Within ML-r2SCAN+U, Cu2CoV2O8 (#2) is found to have an average electron effective mass of 9.1 m_e.
Rb2ScMnSe4 (Fddd) was studied in ML-r2SCAN+rVV10, where its average electron effective mass equals 2.33 m_e.
Within ML-r²SCAN, HfSrLi2O4 (#119) is found to have an average electron effective mass of 0.60 m_e.
Within ML-r2SCAN+rVV10, KPaCl6 (C2/m) is found to have an average electron effective mass of 25.8 m_e.
CoZnF5 (#2) was studied in ML-r2SCAN+U, where its average electron effective mass equals 25.3 m_e.
Within ML-r2SCAN+U+rVV10, Co7Sb10O18Cl8 (#8) is found to have an average electron effective mass of 1.70 m_e.
SrW(PO4)2 (C2/m) was studied in ML-r2SCAN+U, where its average electron effective mass equals 10.3 m_e.
Na4LiHf2BiO8 (Pc) was studied in ML-r2SCAN+rVV10, where its average electron effective mass equals 1.09 m_e.